VLaO4 [I41/amd, #141]
functional: ML-r²SCAN
electron–LO-phonon coupling constant αe: 3.07

Li3B3Te2O12 [Ia-3d, #230]
functional: ML-r²SCAN shifted to the HSE06 gap
ideal solar cell efficiency for a 0.5 μm thick absorber with direct absorption only: 0.0 %

NbLaO4 [I41/a, #88]
functional: ML-r²SCAN
vibrational free energy F_vib at T = 1000 K: -249 meV per atom

GaSe(0001) (P63/mmc)/cubic GeTe(100) interface
functional: ML-r²SCAN+rVV10 with HSE06 band edges
band offset CBM(GaSe) − CBM(GeTe): 0.41 eV

spinel Rh2MnO4
functional: ML-r²SCAN+U
largest phonon DOS gap: 47 cm-1

AlInGaZr [Pmmm, #47]
functional: ML-r²SCAN
Debye temperature TD: 325 K

Bi2CrO4I [P3c1, #158]
functional: ML-r²SCAN
C11: 164 GPa

In3CoMn2 [P4/mmm, #123]
functional: ML-r²SCAN
maximum integrated spin magnetization within an atomic sphere: 3.82 μ_B

CoHfSi2 [Cmcm, #63]
functional: ML-r²SCAN
average imaginary part of the interband relative permittivity (800–2500 nm): 26.4

amorphous Si61Hf25Al14 oxide
functional: ML-r²SCAN+rVV10
remark: a learned potential made the glass
mean bond distance: 1.787 Å

Cu3GeTeS3 [Cm, #8]
functional: ML-r²SCAN
remark: probably metallic, and in good metals electrons carry most of the heat
minimum lattice contribution to the thermal conductivity: 0.720 W/(m K)

NaDyGe [P4/nmm], (001) surface
functional: ML-r²SCAN
directionally averaged tensile surface stress: 0.88 N/m